# Surrogate-model predictions

According to an ML model of a learned potential, a-AlSiON (21.8 at.% Al, 17.8 at.% Si, 44.7 at.% O and 15.7 at.% N) has a density of 2.78 g/cm³. At the ML-r2SCAN level, a neutral O vacancy in Y2WO6 (space group C2/c) (O-rich) shows a formation energy of 5.34 eV. According to ML-HSE06, the point defect H_i in Ba8Li4InAsO18 (space group Pm, No. 6) (remark: further charges may be stable) has a transition level above valence band (+1/0) of 1.58 eV. At the ML-r2SCAN level, the point defect Va_Ca^× in CaAl4 (space group I4/mmm, No. 139) (Ca-rich) shows a formation energy of 2.26 eV. At the ML-r2SCAN level, CaZr3Co4As4N2 (space group C2/m) shows a formation energy of -0.93 eV per atom. According to ML-r2SCAN, Ca7LaSi12Pd4Ru2 (space group R3m, No. 160) has a bulk modulus of 89 GPa. At the ML-r2SCAN+rVV10 with HSE06 band edges level, a film of B2 PrHg (110) on tetragonal Cu2HgSiTe4 (110) (remark: this method failed a lab check; 4f levels left out) shows an electron barrier of 0.21 eV. At the ML-r2SCAN+rVV10 with HSE06 band edges level, a hexagonal MoTe2 (0001)/rhombohedral KHoS2 (0001) heterostructure (remark: 4f levels left out) shows a valence offset (film less substrate) of -0.69 eV. At the ML model of a learned potential level, a-SiTaYON (24.2 at.% Si, 6.9 at.% Ta, 5.1 at.% Y, 45.4 at.% O and 18.5 at.% N) shows a density of 4.09 g/cm³. According to ML-HSE06, the (100) surface plane of Ra2SrMoO6 (space group I4/m, No. 87) (from the bulk band edges) has an ionization potential of 6.37 eV. At the ML-r2SCAN+rVV10 with HSE06 band edges level, a tetragonal SnO (001)/orthorhombic Ag2SO4 (001) heterostructure, coincidence cell 2 shows a valence offset (film less substrate) of 1.69 eV. At the ML model of a learned potential level, amorphous Si71Sr17La12 oxynitride with 21% N shows a density of 3.41 g/cm³. According to ML-r2SCAN+rVV10, cubic PbSe (100) grown on hexagonal Ru (10-10) (remark: this method failed a lab check) has a work of separation of 2.35 J/m². At the ML-r2SCAN level, the (103) surface plane of barium zirconate (BaZrO3) (space group Imma, No. 74) (from the bulk band edges) shows an ionization potential of 5.99 eV. At the ML-PBEsol level, TaSn8Ru4 (space group I4/mmm) shows a formation energy of -0.05 eV per atom. According to ML-r2SCAN, the (001) surface of Ta2Rh (space group I4/mmm) has a work function of 4.26 eV. At the ML-r2SCAN+rVV10 level, Li5PbGa3F18 (space group P321, No. 150) shows an estimated band gap of 3.91 eV. At the ML model of the study of adsorption in HSE06 (starting from r2SCAN's structures) level, the (102) surface plane of Te4S2O9 (space group I-4m2, No. 119) shows an adsorption energy of OH by HSE06 of 1.33 eV. According to ML-HSE06+SOC, an In0.25Ga0.75As0.1875Sb0.8125/In0.6875Al0.3125As0.5625Sb0.4375 heterostructure, strained to Al0.625Ga0.375As (001) (remark: this method failed a lab check) has an electron barrier from the first layer into the second of -0.13 eV. At the ML-r2SCAN level, Fe2CoNi7Sn9 (space group P63/mmc) shows a shear modulus of 61 GPa. At the ML-r2SCAN+U level, C8H16N2O6Zn (space group P21/c, No. 14) shows a mean electron effective mass of 8.2 electron masses. At the ML-r2SCAN with HSE06 band edges level, the ZrVSi/CdSe (000-1) interface (remark: this method failed a lab check) shows an electron barrier of 0.08 eV. According to ML-r2SCAN+rVV10, a-Nb-C-H (23 at.% C and 14 at.% H, balance Nb, density 2.293 g/cm³) (remark: a learned potential made the glass) has a Young's modulus of 193 GPa. At the ML-r2SCAN level, AgAuTe2 (space group P4/mmm, No. 123) shows an estimated band gap of 0.00 eV. According to ML-r2SCAN+rVV10 with HSE06 band edges, the point defect C_O in Y2OI3 (space group C2/m, No. 12) (in the growth that favours it most) (remark: further charges may be stable) has a formation energy with Fermi level in mid gap of 2.15 eV. According to ML-r2SCAN+rVV10, amorphous Zn43Ge24Mg19Ga14 oxide (remark: a learned potential made the glass) has a formation energy of -1.93 eV/atom. At the ML-r2SCAN level, Ca5Zn4Ag6PtRh (space group Imm2, No. 44) shows an estimated band gap of 0.00 eV. According to ML-r2SCAN+rVV10, a-AlSiHfON (14.9 at.% Al, 14.9 at.% Si, 10.5 at.% Hf, 32.8 at.% O and 26.9 at.% N) (remark: a learned potential made the glass) has a Young's modulus of 165 GPa. According to ML-HSE06+SOC, In0.6875Al0.25Ga0.0625As/Zn0.8125Mg0.1875S0.125Se0.875 on InP(001) (remark: this method failed a lab check) has an electron barrier from the first layer into the second of 0.45 eV. At the ML-r2SCAN+rVV10 level, RhTe2/1L PdSe2 shows a unrelaxed work of separation of 0.33 J/m². According to ML-r2SCAN, (Ce,Ta)O_x-inserted amorphous SiO2/HfO2 (inserted cations: 50% Ce, 50% Ta) (remark: a learned potential made the glass; this method failed a lab check; the HfO2 is largely crystalline) has a threshold shift of -0.438 V. According to ML-r2SCAN+rVV10, amorphous Si80Na20 oxide (remark: a learned potential made the glass) has a formation energy of -2.89 eV/atom.